Note: every value here is a machine-learned estimate of the named method's result; none was calculated or measured. Some random noise has been added.

For the Li_i defect bound to a vacancy decorated with one Mg on adjacent substitutional sites in diamond cubic Si, estimated DFT-HSE06 gives the incremental binding energy (separate cluster and interstitial minus the combined complex, all neutral) as about 1.63 eV.
Question: For the B_i defect located at the SiGe(001)/Hf0.7Al0.3O1.59N0.18 boundary (remark: an idealized interface; a learned potential made the glass), what is the bulk-to-interface transfer energy (dopant energy at the best interface site minus that in the semiconductor) in estimated DFT-r2SCAN? Answer: about -1.51 eV.
For gallium substituting for Si at the buried interface of Al2Mg2O5-covered Si(001) (remark: an idealized interface; a learned potential made the glass), estimated DFT-r2SCAN gives the segregation energy (energy change on moving the dopant from inside the semiconductor to its most stable interface site) as 0.3 eV.
In estimated DFT-HSE06, the binding energy of the complex (neutral pair from neutral constituents, positive = bound) associated with interstitial Na adjacent to interstitial Cl (Na_i–Cl_i) in Si is 1.79 eV.
For the Re-Mo pair (Re$_\text{Ge}$–Mo$_\text{i}$) in diamond-cubic Ge (Fd$\bar{3}$m), estimated DFT-HSE06 gives the association energy for neutral defects (energy released on pairing) as about 2.0 eV.
At the estimated DFT-HSE06 level, the binding energy of the complex (neutral defects, energy cost of separating the pair) for Sc_{i}-Cu_{Si} in zinc blende SiGe (an ordered alloy) is 2.6 eV.
For a film of Ag(001) on V2C(110) (ζ-Fe2N type) with 12.4 hydrogen atoms per square nanometre at the interface (remark: not checked against measurements), the relaxed interfacial work of separation expected from estimated DFT-r2SCAN is 1.16 J m⁻².
Entry for carbon occupying one Si site in the interfacial region of Rh/Si(001) (remark: an idealized interface): estimated DFT-r2SCAN interface segregation energy (lowest-energy interface site minus semiconductor bulk site) = -0.4 eV.
Method: estimated r²SCAN+rVV10; property: relaxed film-substrate work of separation; structure: the Au(001)/CoSi(110) (FeSi type) stack with 4.9 oxygen atoms per square nanometre between the layers (remark: this method has passed no lab check, and failed one on pairs that react); value: 1.1 J m⁻².
Estimated DFT-r2SCAN puts the work of separation (relaxed, with the impurity staying on whichever surface gives the lower energy) for an overlayer of In(101) on SrO(001) (rock salt type) with chlorine impurities at 3.4e14 cm⁻² at the buried interface (remark: not checked against measurements) at about 0.55 J m⁻².
For an interstitial gold atom at the boundary between Si(001) and a film of ZrGe2 (remark: an idealized interface), estimated DFT-r2SCAN gives the minimum segregation energy (interface minus semiconductor interior, at the most favourable site) as about -1.95 eV.
Method: estimated DFT-HSE06; property: association energy (> 0 is attractive) for neutral defects; structure: a zinc–sulfur defect pair (Znᵢ–Sᵢ) in 4H-carborundum; value: about 2.9 eV.
The estimated DFT-r2SCAN number for the energy of segregation (dopant at the optimal interface site minus dopant in the semiconductor) of interstitial scandium located at the SiGe(110)/YSi (CrB type) boundary (remark: an idealized interface) is about -1.3 eV.
The estimated DFT-r2SCAN interfacial dopant segregation energy for interstitial chromium at the SiGe(001) face beneath a layer of Ni2Si (remark: an idealized interface) is -1.4 eV.
The value we adopt for the estimated DFT-HSE06 incremental interstitial binding energy of the S3V cluster in diamond cubic Si after capturing tungsten at an interstitial site (remark: all defects neutral) is 1.49 eV.
